Y4N2S3 (space group No. 12)
functional: ML-r²SCAN
hole Frohlich coupling: 1.8